Ir9 La8 Pt16 Si3 Zn4 [P-4m2] was studied in ML-r2SCAN, where its spectral width of the hyperbolic regime equals 0.00 eV.

Within ML-r2SCAN, Mg9Zr3ZnRu [R-3] is found to have a spectral width of the hyperbolic regime of 0.00 eV.

Within ML-r2SCAN, C1 In1 La2 Ni1 [P4/mmm] is found to have a spectral width of the hyperbolic regime of 0.00 eV.

Ca2LaAl2Te4 [C2/m] was studied in ML-r2SCAN+rVV10, where its spectral width of the hyperbolic regime equals 0.24 eV.

Cu1 Ga2 Os4 Sc1 [P4/mmm] was studied in ML-r2SCAN, where its spectral width of the hyperbolic regime equals 0.00 eV.

Au4 Ga2 La2 Pd3 [Cmmm] was studied in ML-r2SCAN, where its spectral width of the hyperbolic regime equals 0.00 eV.

HfPt2Ni2 [Fddd] was studied in ML-r2SCAN, where its spectral width of the hyperbolic regime equals 0.00 eV.

Within ML-r2SCAN, Ba1 N4 Nb1 Sc2 [Cmcm] is found to have a spectral width of the hyperbolic regime of 0.08 eV.

Within ML-r2SCAN, Au5 Ce1 Ge2 Ni1 Zn1 [Pc] is found to have a spectral width of the hyperbolic regime of 0.00 eV.

C2 Co2 Sc1 [Fddd] was studied in ML-r2SCAN, where its spectral width of the hyperbolic regime equals 0.00 eV.

Within ML-r2SCAN, Ag2 Au3 Ru1 [P4/mmm] is found to have a spectral width of the hyperbolic regime of 0.00 eV.

Within ML-r2SCAN, Ir1 Pa1 Pd3 Sc3 Y4 [Pm] is found to have a spectral width of the hyperbolic regime of 0.00 eV.